a-Si51S35Se14 by ML-r2SCAN+rVV10 (remark: a learned potential made the glass) => formation energy -0.33 eV/atom
CaAl2HfO6 (C2/c) by ML-r2SCAN+U+rVV10 (remark: without LO-TO splitting) => top optical phonon 892 cm-1
Li3Ta8Co8Cu3Sn5 (R3m) by ML-TASK => estimated band gap 0.79 eV
MAX-phase Ti2AlN(0001)/rhombohedral MgB9N(0001) Schottky contact by ML-r2SCAN+rVV10 with HSE06 band edges (remark: this method failed a lab check) => electron barrier 0.82 eV
amorphous 81.7Al2O3–10.6Nb2O5–7.7TiO2 (mol%) by ML-r2SCAN+rVV10 (remark: a learned potential made the glass) => Young's modulus 154 GPa
HfZrNb10As12 (Pmma) by ML-r2SCAN => energy of formation -0.80 eV/atom
Ca3GeSe3S (P21), at 300 K by ML-r2SCAN+rVV10 => isotopically pure lattice thermal conductivity 2.24 W/(m K)
CuSc2PS2 (P-1) by ML-r2SCAN => mean lattice thermal conductivity with one isotope of each element at 300 K by the Boltzmann equation in r2SCAN 4.0 W/(m K)
ZnS1−xSex (x = 0.8125)/In0.4375Al0.3125Ga0.25P interface on a (001) ZnS substrate by ML-HSE06 with spin–orbit coupling (remark: this method failed a lab check) => hole barrier from the first layer into the second -0.39 eV
Ti3Ir2AlO (R3m) by ML-r2SCAN (remark: without LO-TO splitting) => top optical phonon 492 cm-1
crystalline Cr3W gate electrode on amorphous Al2O3 by ML-r2SCAN (remark: a learned potential made the glass; this method failed a lab check) => effective work function 4.22 eV
Al3Sc(111) on Li3PO4(010) (lithiophosphate structure) by ML-r2SCAN+rVV10 with HSE06 band edges => electron barrier 3.66 eV